# Values estimated by a neural network for real and hypothetical materials (not simulated directly)

amorphous Ga₁₄Ge₂₆Se₉S₅₁ (at.%) was studied in ML-HSE06 (remark: a learned potential made the glass), where its estimated band gap Eg excluding band-tail states equals 2.6 eV.
amorphous SiO₂–La₂O₃–TiO₂ (70.9 mol% SiO₂, 16.3 mol% La₂O₃, 12.8 mol% TiO₂) was studied in ML-r2SCAN (remark: a learned potential made the glass), where its estimated energy gap including band tails equals 3.6 eV.